Approximate values from a learned model for known or invented materials (not simulated directly):

With ML-r2SCAN meta-GGA, we obtain for the Va_Se× defect in orthorhombic Ag2CdSiSe4 (#31) (in the selenium-rich limit) an energy of formation of 2.1 eV.